According to ML-r²SCAN, CdSb4Te7 (P-3m1) has a heat of formation of -0.17 eV per atom. At the ML model of the study of adsorption in HSE06 (starting from r²SCAN's structures) level, the (10-10) surface of Lu2Co3Al (R-3m) shows a ΔE_ads(OH) at the HSE06 level of -2.06 eV. At the ML-r²SCAN+rVV10 with HSE06 band edges level, the IrO2(110)/ML PtS2 junction (remark: this method failed a lab check) shows an n-type Schottky barrier of 1.45 eV. At the ML-r²SCAN level, the TiAg2SnF10 (210) surface (Cmcm) (from the bulk band edges) shows a valence band maximum below the vacuum level of 7.33 eV. According to ML-r²SCAN, Pd3Au2Sb (Cmmm) has a predicted bandgap energy of 0.00 eV. According to ML-r²SCAN+rVV10 with HSE06 band edges, the AlSb(100) (F-43m)/GaAs(100) (F-43m) interface, lattice match 2 has a valence band lineup (AlSb measured from GaAs) of 0.01 eV. According to ML-r²SCAN+rVV10, arsenic oxytrifluoride (P-4m2) has a predicted bandgap energy of 4.17 eV. At the ML-r²SCAN with HSE06 band edges level, the oxygen vacancy in C13H14O2S2 (P-1) (in the growth that favours it most) (remark: further charges may be stable) shows a formation energy ΔEf with the Fermi level at the center of the bandgap of 0.47 eV.